Estimated by a model fitted to DFT

| Compound | Method | Remark | Work of interfacial separation per unit area [J m⁻²] |
|---|---|---|---|
| Pb(111)/FeSi-structured RhSi(110) interface | ML-r2SCAN+rVV10 | this method has passed no lab check, and failed one on pairs that react | 1.34 |